A fitted model's guesses for possibly hypothetical materials (not simulated directly).

Q: What does ML-r2SCAN+rVV10 with HSE06 band edges give for CoF₃ (0001) [R3̄c] covered by NbP (103), coincidence cell 3 (remark: this method failed a lab check)?
A: The φBn is 0.78 eV.

Task: estimate the ML-r2SCAN+rVV10 with HSE06 band edges result for Sm₂O₂S (011̄1) covered by hexagonal NbN (101̄0) (remark: this method failed a lab check; 4f levels left out).
Answer: φBn 2.38 eV

Q: What does ML-r2SCAN+rVV10 with HSE06 band edges give for SrGd₂O₄ (001) covered by TiAl₃ (001) (remark: this method failed a lab check; 4f levels left out)?
A: The φBn is 1.17 eV.

Task: estimate the ML-r2SCAN+rVV10 with HSE06 band edges result for ZnSe (111)B covered by Pd₂B (101), coincidence cell 3 (remark: this method failed a lab check).
Answer: φBn 1.31 eV

Q: What does ML-r2SCAN+rVV10 with HSE06 band edges give for P63/mmc Sr(0001) on R-3c IrF3(01-12) (remark: this method failed a lab check)?
A: The φBn is 2.13 eV.

Q: What does ML-r2SCAN+rVV10 with HSE06 band edges give for Sb₂TeSe₂ (0001) covered by BaNb₄O₆ (001) (remark: this method failed a lab check)?
A: The φBn is -0.44 eV.

Task: estimate the ML-r2SCAN+rVV10 with HSE06 band edges result for Cs₂ZrCl₆ (110) covered by TiN (100), coincidence cell 2 (remark: this method failed a lab check).
Answer: φBn 0.41 eV

Q: What does ML-r2SCAN+rVV10 with HSE06 band edges give for BiPO₄ (101̄0) covered by MgPd (100) (remark: this method failed a lab check)?
A: The φBn is 1.47 eV.

Task: estimate the ML-r2SCAN+rVV10 with HSE06 band edges result for Pm-3m Ti3AlN(100) on Pmc21 AlGaN2(100) [wurtzite (11-20)], fit 2 (remark: this method failed a lab check).
Answer: φBn 1.60 eV

Q: What does ML-r2SCAN+rVV10 with HSE06 band edges give for BeO₂H₂ (001) covered by Nb (111) (remark: this method failed a lab check)?
A: The φBn is 2.10 eV.

Task: estimate the ML-r2SCAN+rVV10 with HSE06 band edges result for MgSiN₂ (010) covered by TbTe (100) (remark: this method failed a lab check; 4f levels left out).
Answer: φBn 2.46 eV

Task: estimate the ML-r2SCAN+rVV10 with HSE06 band edges result for AlN (101̄0) covered by Ti₃Al (0001) (remark: this method failed a lab check).
Answer: φBn 2.35 eV

Task: estimate the ML-r2SCAN+rVV10 with HSE06 band edges result for P63/mmc Lu(0001) on P42/mbc SeO2(100) (remark: this method failed a lab check).
Answer: φBn 1.82 eV

Task: estimate the ML-r2SCAN+rVV10 with HSE06 band edges result for SrTe (100) covered by V₃Sb (100) (remark: this method failed a lab check).
Answer: φBn 0.53 eV

Q: What does ML-r2SCAN+rVV10 with HSE06 band edges give for cubic ZnS (110) covered by FeAl₆ (111) (remark: this method failed a lab check)?
A: The φBn is 1.32 eV.

Q: What does ML-r2SCAN+rVV10 with HSE06 band edges give for BiGaO₃ (010) covered by Sb (0001) (remark: this method failed a lab check)?
A: The φBn is 1.58 eV.